Surrogate-model predictions

polar orthorhombic HfO2, W_Hf substitution next to a V_Hf vacancy; surrogate HSE06; energy gain upon W_Hf(+2) + v_Hf(0) → W_Hf–v_Hf(+2): 0.19 eV
2H-WSe2, Ag on W's site next to interstitial H; ML-HSE06; pair binding energy at total charge +1: 0.31 eV
α-quartz SiO2, C_Si-Na_Si complex; estimated HSE06; binding energy associated with C_Si(0) + Na_Si(-3) → C_Si–Na_Si(-3): 1.12 eV
diamond cubic Si (Fd-3m), Be_Si-Cr_i complex; ML-HSE06; binding energy (positive if they attract) (between neutral defects): 2.73 eV
4H-SiC, nearest-neighbor pair of a Ti_Si substitution and substitutional H on the Si sublattice; surrogate HSE06; binding energy when E_F lies at the conduction band's bottom: 0.52 eV
rock-salt MgO, C on Mg's site next to Hf on Mg's site; ML-predicted HSE06; binding energy (attraction positive) for C_Mg(-1) + Hf_Mg(+1) → C_Mg–Hf_Mg(0): 2.58 eV
wurtzite ZnO (P63mc), Zn atom at an interstitial site beside In at a Zn site; estimated HSE06; complex binding energy for total charge +3: -1.12 eV
hexagonal La2O3, substitutional Ta on the La sublattice beside S on the O site; ML-estimated HSE06; reaction energy gain for S_O(+4) + Ta_La(+2) → S_O–Ta_La(+6): -0.02 eV